A fitted model's guesses (not calculations):

1. Cs3KLi2(PO4)2 in P-4: ML-r2SCAN meta-GGA lattice vibrational free energy at 600 K -71 meV/atom
2. BaCdK2P2 in Pmc21: ML-r²SCAN+rVV10 lattice vibrational free energy at 600 K -194 meV/atom
3. Cu2IrO4 in I41/acd: ML-r2SCAN meta-GGA lattice vibrational free energy at 600 K -51 meV/atom
4. FeHgO12V4 in C2: ML-r²SCAN+U lattice vibrational free energy at 600 K -57 meV/atom
5. double perovskite Ca3O6Te: ML-r2SCAN meta-GGA lattice vibrational free energy at 600 K -48 meV/atom
6. Na3Gd(SiO3)3 in Ama2: ML-r2SCAN meta-GGA lattice vibrational free energy at 600 K -29 meV/atom
7. CuInSnS4 in Imma: ML-r2SCAN meta-GGA lattice vibrational free energy at 600 K -138 meV/atom
8. AgFTeZn in P4/nmm: ML-r²SCAN+rVV10 lattice vibrational free energy at 600 K -206 meV/atom
9. KLiMgS2 in I-4m2: ML-r²SCAN+rVV10 lattice vibrational free energy at 600 K -116 meV/atom
10. MnU6 in I4/mcm: ML-r2SCAN meta-GGA lattice vibrational free energy at 600 K -229 meV/atom
11. As25Ga27N2 in P1: ML-r2SCAN meta-GGA lattice vibrational free energy at 600 K -140 meV/atom
12. Ga2(PO4)3 in R-3c: ML-r²SCAN+U lattice vibrational free energy at 600 K -24 meV/atom
13. GaS in P63/mmc: ML-r²SCAN+rVV10 lattice vibrational free energy at 600 K -119 meV/atom
14. CdMoF6 in P312: ML-r2SCAN meta-GGA lattice vibrational free energy at 600 K -111 meV/atom
15. Gd2Zr2O7 in Fd-3m: ML-r2SCAN meta-GGA lattice vibrational free energy at 600 K -74 meV/atom
16. Ti5AuSb3 in P63/mcm: ML-r2SCAN meta-GGA lattice vibrational free energy at 600 K -152 meV/atom
17. AlTe in P63/mmc: ML-r²SCAN+rVV10 lattice vibrational free energy at 600 K -165 meV/atom
18. KAg6As3P3S18 in P4/mmm: ML-r2SCAN meta-GGA lattice vibrational free energy at 600 K -152 meV/atom
19. CdAlVS4 in Cmm2: ML-r2SCAN meta-GGA lattice vibrational free energy at 600 K -112 meV/atom
20. La2NiO4 in P42/ncm: ML-r²SCAN+U lattice vibrational free energy at 600 K -91 meV/atom
21. K3CoGePb3F19 in Cm: ML-r2SCAN meta-GGA lattice vibrational free energy at 600 K -132 meV/atom
22. Ga26BiAs27 in F-43m: ML-r²SCAN+rVV10 lattice vibrational free energy at 600 K -153 meV/atom
23. AuBaGeLiSe4 in C2: ML-r²SCAN+rVV10 lattice vibrational free energy at 600 K -200 meV/atom
24. BrORb3 in P63/mmc: ML-r²SCAN+rVV10 lattice vibrational free energy at 600 K -255 meV/atom